Rough figures, taken from calculations and perturbed at random

Within approximate HSE06, Hf replacing a Si atom paired with P substituting for Si in β-Si3N4 (remark: some electrons of Hf_Si–P_Si(-5) may be the host's own; Hf_Si–P_Si(-5) may not be converged) is found to have a -3/-5 thermodynamic level (from VBM) of 5.28 eV. The 0 state of Pt in interstitial configuration in GaSb [F-43m] (zinc-blende) was studied in approximate r2SCAN, where its activation energy for migration (in all three dimensions) equals 1.14 eV. A complex of an interstitial O atom and a single Hf atom replacing In at nearest-neighbour separation in bixbyite In2O3 [Ia-3] was studied in approximate HSE06, where its ε(+1/-1) referenced to the valence band edge equals 1.74 eV. The nearest-neighbour pair of substitutional Mo on the W site and the H interstitial in bulk 2H-WSe2 was studied in approximate HSE06, where its transition level above valence band (+1/0) equals 1.13 eV. The C_O-Si_Hf pair in polar orthorhombic HfO2 was studied in approximate HSE06, where its ε(+4/+2) − E_V equals 3.48 eV. Within approximate HSE06, F on O's site next to Si on Hf's site in hafnon (HfSiO4) is found to have a thermodynamic charge transition level (0/-1) from the valence band of 4.78 eV. The nearest-neighbour configuration of the C vacancy and a single P atom replacing Si in 4H-SiC was studied in approximate HSE06, where its binding energy of the complex formed via P_Si(+1) + v_C(0) → P_Si–v_C(+1) equals 0.67 eV. The C_Si substitutional defect paired with the Cr_i defect at nearest-neighbour distance in diamond cubic Si [Fd-3m] was studied in approximate HSE06, where its binding energy (Fermi level at the valence band's top) equals -0.07 eV. Within approximate HSE06, Ge on Al's site next to Hf on Al's site in alpha-Al2O3 is found to have a binding energy of the pair in charge state +2 of 0.25 eV. Within approximate r2SCAN, Pd atom at an interstitial site in charge state +1 in ZnO (wurtzite, unpaired electrons: 1) is found to have a migration enthalpy (within the (0 0 1) plane) of 0.28 eV. The first-neighbour pair formed by a single Mo atom replacing W and an empty S lattice site in 2H-WS2 [P63/mmc] was studied in approximate HSE06, where its binding energy of the pair in charge state -1 equals 0.12 eV. Within approximate HSE06, migration of interstitial Ag in BeO [P63mc] (wurtzite, charge 0, unpaired electrons: 1) is found to have an energy barrier for diffusion (excluding formation) (within the (0 0 1) plane) of 1.47 eV. Within approximate r2SCAN, Ga(Al) diffusing via V(Al) [-3] in AlN [P63mc] (wurtzite) is found to have a rate-limiting migration barrier (within the (0 0 1) plane) of 2.14 eV. Cr_i with charge +1 in CaF2 (fluorite-type, unpaired electrons: 5) was studied in approximate HSE06 (remark: r2SCAN's barrier changed by -0.31 eV from the smaller supercell to the larger, so it may not be converged in the cell's size), where its diffusion barrier (in all three dimensions) equals 1.43 eV. A nearest-neighbor pair of the Ga vacancy and In in place of one Ga atom in monoclinic Ga2O3 was studied in approximate HSE06 (remark: In_Ga–v_Ga(-3) may not be converged; In_Ga–v_Ga can rearrange into a lower defect; v_Ga can rearrange into a lower defect), where its pair binding energy at total charge -3 equals 0.05 eV. The Al_Hf-C_O pair in Hf0.5Zr0.5O2 in hafnia's polar orthorhombic form, with Hf and Zr in alternate (001) planes was studied in approximate HSE06, where its pair binding energy at total charge 0 equals 0.97 eV.